Crystal, Functional, Remark, Electron barrier [eV]
Sb(0001)/monolayer GeSe contact, ML-r2SCAN+rVV10 with HSE06 band edges, this method failed a lab check, 1.0